Learned estimates of DFT results for known or invented materials (not first-principles results)

| compound | space group | functional | static dielectric constant |
|---|---|---|---|
| YBr3 | #165 | ML-r2SCAN0 | 5.77 |
| TlH2VO3 | #33 | ML-r2SCAN | 19.5 |
| Li3SbS3 | #33 | ML-r2SCAN | 10.7 |
| C-type FeP3O9 | - | ML-r2SCAN+U and HSE06 | 7.0 |
| C14H8O3 | #15 | ML-r2SCAN | 4.32 |
| Zn2FeWO6 | #143 | ML-r2SCAN+U and HSE06 | 23.7 |
| FrLiPbO3 | #11 | ML-r2SCAN | 12.7 |
| Na2PdBr4 | #5 | ML-r2SCAN and r2SCAN+rVV10 | 5.79 |
| AlPO3 | #148 | ML-PBE0 | 6.10 |
| RbGaF4 | P4/mmm | ML-r2SCAN | 6.7 |
| C4H6DyFO6 | #5 | ML-r2SCAN and r2SCAN+rVV10 | 5.64 |
| MnV3Cu2Bi6O21 | #2 | ML-r2SCAN+U and HSE06 | 30.6 |
| BaCa2Hf2TiN6 | #45 | ML-r2SCAN | 31.3 |
| Y2NiPdO6 | #148 | ML-r2SCAN+U and HSE06 | 18.6 |
| MnVSbO6 | #60 | ML-r2SCAN+U and HSE06 | 15.0 |
| Tl2Ba3Cu2Sb2S10 | #12 | ML-r2SCAN and r2SCAN+rVV10 | 19.6 |
| BiAuS2 | #152 | ML-r2SCAN and r2SCAN+rVV10 | 31.7 |
| Ca2NiBi4O10Cl2 | #5 | ML-r2SCAN+U and HSE06 | 20.2 |
| Ba2CeMnO6 | #2 | ML-r2SCAN and HSE06 | 31.3 |
| FeRhO3 | #148 | ML-r2SCAN+U, with HSE06's ε∞ | 16.8 |
| CuZn3W4O16 | #3 | ML-r2SCAN | 18.9 |
| Ta2B6O4Br2·2H2O | #14 | ML-r2SCAN and r2SCAN+rVV10 | 5.56 |
| BaCaGe2S4O16 | #15 | ML-r2SCAN | 11.3 |
| ZnIn2O4 | I-4 | ML-r2SCAN and r2SCAN+rVV10 | 9.6 |